Approximate values from a learned model for possibly hypothetical materials

| Crystal | Space group | Theory | Fraction of daylight transmitted by a 10-nm-thick film [%] |
|---|---|---|---|
| CuGaHfTe2S | No. 63 | ML-r²SCAN+rVV10 | 27 |
| Cu4Au | No. 12 | ML-r2SCAN | 37 |